Estimated by a model fitted to DFT

crystal  symmetry  case  functional  remark  result
HfSiO4 (hafnium orthosilicate)  I4_1/amd  Ru_i diffusion, zircon-type, neutral charge state  ML-estimated r²SCAN  -  migration barrier 0.83 eV
3C-silicon carbide  F-43m  Ni_i–Pt_Si complex  ML-HSE  shallow levels aren't counted  transition level above valence band (+1/0) 0.63 eV